Machine-learning estimates for possibly hypothetical materials (not first-principles results):

ML-r2SCAN0 run on Hf2TiO6 [P21/c] (remark: without LO-TO splitting) finished: ω_max(Γ) = 832 cm-1
ML-r2SCAN run on sodium plumbite (Na2PbO2) [Pbcn] (remark: without LO-TO splitting) finished: ω_max(Γ) = 546 cm-1